1. Ag3Ca (R-3m, No. 166), Ca and Ag on each other's sites, charge: 0: ML-r2SCAN meta-GGA energy to exchange two nearby atoms 1.23 eV
2. AuPd6Mg2 (P42/mnm, No. 136), Au and Mg on each other's sites, charge: 0: ML-r2SCAN meta-GGA energy to exchange two nearby atoms 0.50 eV
3. Y6Ge2PS3 (C2/m), Ge and Y on each other's sites, charge: 0: ML-r²SCAN+rVV10 energy to exchange two nearby atoms 8.31 eV
4. Hf5C4Pt (Immm, No. 71), C and Pt on each other's sites, charge: 0: ML-r2SCAN meta-GGA energy to exchange two nearby atoms 2.90 eV
5. Al3AgP2Se2 (P-4m2, No. 115), Ag and Al on each other's sites, charge: 0: ML-r2SCAN meta-GGA energy to exchange two nearby atoms 1.34 eV
6. Bi2Sr2O5 (P21/c, No. 14), Sr and Bi on each other's sites, charge: 0: ML-r2SCAN meta-GGA energy to exchange two nearby atoms 1.08 eV
7. Pd5Mg4Sb4 (P-4m2, No. 115), Sb and Pd on each other's sites, charge: 0: ML-r2SCAN meta-GGA energy to exchange two nearby atoms 1.86 eV
8. ScHo7O12 (C2/c, No. 15), Sc and Ho on each other's sites, charge: 0: ML-r2SCAN meta-GGA energy to exchange two nearby atoms -0.01 eV
9. Sn5Ba6P (R-3c, No. 167), Ba and Sn on each other's sites, charge: 0: ML-r2SCAN meta-GGA energy to exchange two nearby atoms 2.43 eV
10. gallium antimonate (C2/m, No. 12), Ga and Sb on each other's sites, charge: 0: ML-r2SCAN meta-GGA energy to exchange two nearby atoms 1.34 eV
11. Fe6GaSi (P4/mmm), Ga and Si on each other's sites, charge: 0: ML-r2SCAN meta-GGA energy to exchange two nearby atoms -0.01 eV
12. Al3Tm5N (P63/mcm, No. 193), Al and Tm on each other's sites, charge: 0: ML-r2SCAN meta-GGA energy to exchange two nearby atoms 2.25 eV